We used a machine-learned model to estimate what the named method would give for every value below; these are not calculations or measurements. Some random noise has been added.

We consider the B_Si substitutional defect at the buried interface of dizirconium silicide (relaxed from COD 2310931)-covered SiGe(100) (remark: an idealized interface), for which the ML-predicted r2SCAN meta-GGA segregation energy per dopant atom is about -1.5 eV.
The predicted interfacial segregation energy for Ge on the Si sublattice at an interface site in the Er3Si5/silicon(110) stack (remark: an idealized interface), using ML-predicted r2SCAN meta-GGA, is -0.2 eV.
At the ML-predicted r2SCAN meta-GGA level, the segregation energy (energy change on moving the dopant from inside the semiconductor to its most stable interface site) for the Pt interstitial sitting between the molybdenum (bcc) film and the silicon(110) surface (remark: an idealized interface) is -2.9 eV.
ML-predicted HSE06 hybrid DFT binding energy (positive if they attract) (between neutral defects) for the Ba_Ge-Cr_i associate in zinc-blende Si0.5Ge0.5 (atomically ordered alloy): about 2.31 eV.
Density functional theory with ML-predicted HSE06 hybrid DFT puts the binding energy of the complex (neutral defects, positive means attraction) for a complex of a Bi dopant on an As site and Cu in an interstitial position in AlAs (aluminium arsenide) at about 0.1 eV.
The table lists the ML-predicted HSE06 hybrid DFT binding energy (positive if they attract) (between neutral defects) for the F$_{\mathrm{Si}}$-Sc$_{\mathrm{Si}}$ associate in Si as 3.65 eV.
